Rough figures, taken from calculations and perturbed at random

## HfO2 in P21/c, #14, interstitial Sn (Sn_i) diffusion, monoclinic, net charge 0
approximate DFT-HSE06 results
migration energy barrier along the [1 0 1] direction: 2.37 eV